amorphous Hf54Al36Ca10 oxynitride with 12% N / ML-r2SCAN+rVV10 (remark: a learned potential made the glass) / elastic modulus 144 GPa
(112)-oriented BaO7Si2V surface [Cmcm], from the bulk band edges / ML-HSE06 / ionisation energy 7.20 eV
V3Au4 [I4/mmm], (001) surface / ML-r²SCAN / r2SCAN-calculated sulfur adsorption energy ΔE_S -0.33 eV
Na4SiO4 [P42/n], interstitial O / ML-HSE06 (remark: further charges may be stable) / acceptor ionization energy (0/-) 2.80 eV
F2OTi [P4/mmm], at 300 K / ML-r²SCAN / lattice thermal conductivity without isotope scattering 6.7 W m-1 K-1
CuGa2 [P4/mmm], Cu–Ga exchange defect, charge: 0 / ML-r²SCAN / site-exchange energy for two neighboring atoms 0.97 eV
CrFe3Ge6Mo2 [Pbam] / ML-r²SCAN / modulus of rigidity 85 GPa
BaCrO5Y2 [Immm] / ML-r2SCAN+U / ΔE_f -3.27 eV/atom
diamond(110)/Ca5Si3 interface / ML-r²SCAN / γ_int 3.78 J/m2
SiGe(100)/platinum monogermanide interface / ML-r2SCAN with HSE06 band edges (remark: this method failed a lab check) / n-type SBH 0.86 eV
Al2BaGa4Si3 [Pnma] / ML-r²SCAN / predicted bandgap 0.00 eV
(01-14)-oriented Fe3GeNi9Si2 surface [P3m1] / ML-RPBE / E_ad of H using RPBE -0.59 eV
tin(100) on CsCl-type thorium monoselenide (110), fit 2 / ML-r2SCAN+rVV10 (remark: this method failed a lab check) / work of interfacial separation 1.56 J/m2
LaO6Sc3 [P21/m] / ML-r2SCAN+rVV10 / average LTC at 300 K excluding isotope scattering, from r2SCAN Boltzmann transport calculations 6.0 W m-1 K-1
(021)-oriented La2Pt3Si5 surface [Ibam] / ML-r²SCAN / surface energy 1.31 J/m2
gallium niobium oxide glass (Nb/(Ga+Nb) = 0.2) / ML-r2SCAN+rVV10 (remark: a learned potential made the glass) / elastic modulus 98 GPa
(101)-oriented C2Pa2Si surface [I4/mmm] / ML-r2SCAN+rVV10 / surface energy 2.16 J/m2
IrLa2Zn5 [Cmcm] / ML-r2SCAN+rVV10 / unscreened plasma frequency 3.03 eV
monolayer MoSi2N4 on NbN(100) / ML-r2SCAN+rVV10 with HSE06 band edges (remark: this method failed a lab check) / n-type SBH -0.15 eV
amorphous C40Y34Sr18N8 at 2.765 g/cm³ / ML-r2SCAN+rVV10 (remark: a learned potential made the glass) / formation energy E_f -0.24 eV/atom
CePt4Ga [Cmmm], (010) surface / ML-r²SCAN / workfunction 3.95 eV
SrF2·2H2O [P21/c] / ML-r²SCAN / electron band mass 0.52 m_e
ScSO3·5H2O [P1] / ML-HSE06 / predicted bandgap 5.78 eV
Ba6RhIr [C2/m] / ML-r2SCAN+rVV10 / ΔE_f -0.17 eV/atom